These calculated values have been blurred a little, so none is exact.

Evaluating the pair binding energy (positive means attraction) for neutral pair from neutral constituents for Ge on Ga's site next to a vacancy of O in β-Ga2O3 (C2/m) with approximate hybrid DFT (HSE06) gives 0.4 eV.
Question: For Ga interstitial migration in CaF₂ (Fm-3m, No. 225, fluorite-type, q=+1), what is the migration barrier for 3D diffusion in approximate DFT (r2SCAN)? Answer: about 1.6 eV.
Applied to the orthorhombic In₄Se₃ (010)/tetragonal CsN₃ (110) heterojunction, approximate r2SCAN+rVV10 with HSE06 band edges gives the band offset VBM(In₄Se₃) − VBM(CsN₃) as about -0.33 eV.
Checked the approximate hybrid DFT (HSE06) metastable transition level ε(−2/−1) measured down from the CBM for Zr_Ga-Vac_Ga in β-Ga₂O₃ (C2/m, No. 12) (remark: Zr_Ga–v_Ga can rearrange into a lower defect) and got about 2.44 eV.
Note that the approximate hybrid DFT (HSE06) 2D migration barrier in the (0 0 1) plane for Ru migration by the interstitial mechanism in TiO2 (P42/mnm, rutile, charge +4, unpaired electrons: 2) (remark: r2SCAN's barrier changed by -0.53 eV from the smaller supercell to the larger, so it may not be converged in the cell's size) is about 1.8 eV.
When B on C's site next to a vacancy of Si in 4H-SiC (P63mc) (remark: B_C–v_Si(0) can rearrange into a lower defect; B_C–v_Si can rearrange into a lower defect) is treated with approximate hybrid DFT (HSE06), the transition level ε(0/+3) measured down from the CBM is 2.8 eV.
With approximate hybrid DFT (HSE06), the acceptor ionization energy (−1/0) for O_S-P_S in 2H-MoS₂ is 0.1 eV.
In this work, the metastable acceptor ionization energy (−1/0) for C_O-Ta_Hf in monoclinic HfO₂ (P2₁/c, No. 14) at the approximate PBE0 level is 2.9 eV.
Estimated transition level ε(0/+1) measured from the VBM for Mo_In-Fᵢ in bixbyite In₂O₃ (approximate DFT (r2SCAN)): 1.4 eV.
The metastable donor ionization energy (0/+1) that approximate hybrid DFT (HSE06) assigns to As on Si's site next to interstitial Cl in diamond cubic Si (Fd-3m) is 0.5 eV.
For the W (100)/ML InSe contact (remark: the sheet didn't stay whole), approximate r2SCAN+rVV10 gives the energy per unit area to separate the interface into unrelaxed slabs as 5.30 J m⁻².
The approximate PBE0 number for the pair binding energy (positive means attraction) for (Si_Ga-Zr_Ga)⁺² from Si_Ga⁺¹ + Zr_Ga⁺¹ of Si on Ga's site next to Zr on Ga's site in β-Ga2O3 (C2/m) is about 0.07 eV.
